Surrogate-model predictions

ML-predicted r2SCAN+rVV10 gives I4/mmm Y2BiO2(103)/I4/mmm WSi2(001) a work of interfacial separation of 1.68 J/m^2.
ML-predicted r2SCAN+rVV10 gives Im-3m Na(100)/Pbam Ru5Si3(010) a work of interfacial separation of 1.61 J/m^2.
ML-predicted r2SCAN+rVV10 gives P63/mmc Tm(10-10)/P4mm BaTiO3(110) (remark: this method failed a lab check: work of separation) a work of interfacial separation of 2.7 J/m^2.
ML-predicted r2SCAN+rVV10 gives Pnma BaH2(001)/Pnnm CaBr2(100) a work of interfacial separation of 0.54 J/m^2.
ML-predicted r2SCAN+rVV10 predicts that P4/nmm LaOF(101)/Fm-3m NaCl(110) has a work of interfacial separation of 0.47 J/m^2.
ML-predicted r2SCAN+rVV10 predicts that Pnma PtSi(011)/I4/mmm NbGa3(101) has a work of interfacial separation of 2.49 J/m^2.
ML-predicted r2SCAN+rVV10 predicts that P63/mmc YSF(10-10)/P4/nmm SrHCl(001) has a work of interfacial separation of 0.22 J/m^2.
ML-predicted r2SCAN+rVV10 predicts that I4/mcm Hf2Ge(211)/P-3m1 Hf2N2S(0001) (remark: this method failed a lab check: work of separation) has a work of interfacial separation of 1.94 J/m^2.
ML-predicted r2SCAN+rVV10 gives P63/mmc Mg(10-11)/I-42d CuGaS2(101) (remark: this method failed a lab check: work of separation) a work of interfacial separation of 1.3 J/m^2.
ML-predicted r2SCAN+rVV10 gives C2/m CoGe(110)/P-1 Nb2Se9(001) (remark: this method failed a lab check: work of separation) a work of interfacial separation of 1.25 J/m^2.
ML-predicted r2SCAN+rVV10 predicts that Im-3m Cs(100) on R-3m NaHoS2(10-14) (remark: this method failed a lab check: work of separation) has a work of interfacial separation of 0.58 J/m^2.
ML-predicted r2SCAN+rVV10 predicts that P21/m ZrTe3(001)/Cmcm LaRh(010) has a work of interfacial separation of 1.55 J/m^2.
ML-predicted r2SCAN+rVV10 gives P63/mmc Nb2GaC(0001)/F-43m InP(111)B (remark: this method failed a lab check: work of separation) a work of interfacial separation of 3.69 J/m^2.
ML-predicted r2SCAN+rVV10 gives Im-3m Ta(100)/Cmce KO(110) (remark: this method failed a lab check: work of separation) a work of interfacial separation of 2.02 J/m^2.
ML-predicted r2SCAN+rVV10 predicts that R-3m PtCoO2(0001)/Fm-3m Ag(110) has a work of interfacial separation of 3.31 J/m^2.
ML-predicted r2SCAN+rVV10 gives Fm-3m Au(111)/Pm-3m ThRh3(111) a work of interfacial separation of 3.17 J/m^2.
ML-predicted r2SCAN+rVV10 gives the YSi(111)/Ag(001) interface (remark: this method has passed no lab check, and failed one on pairs that react) a work of separation (WoS) of 1.84 J/m^2.
ML-predicted r2SCAN+rVV10 predicts that Fm-3m TaN(100)/Pm-3m ZrRh3(100) has a work of interfacial separation of 3.98 J/m^2.
ML-predicted r2SCAN+rVV10 gives Pmmn TaNi3(100)/P-3m1 TiS2(0001) (remark: this method failed a lab check: work of separation) a work of interfacial separation of 2.12 J/m^2.
ML-predicted r2SCAN+rVV10 gives the LiAlO2(100)/Ca(001) interface (remark: this method failed a lab check: a work of adhesion's change between two substrates) a work of separation (WoS) of 0.49 J/m^2.
ML-predicted r2SCAN+rVV10 predicts that R-3m Ti5Al2C3(0001)/Fm-3m TiN(100) has a work of interfacial separation of 3 J/m^2.
ML-predicted r2SCAN+rVV10 predicts that Fm-3m LaBi(100) on Fm-3m HoAs(100) has a work of interfacial separation of 0.84 J/m^2.
ML-predicted r2SCAN+rVV10 gives Pm-3m Ba3SnO(110)/I41md TaP(103) a work of interfacial separation of 1.15 J/m^2.
ML-predicted r2SCAN+rVV10 gives P63/mmc Ti2AlN(0001)/I4/mmm Gd2BiO2(103) a work of interfacial separation of 3.17 J/m^2.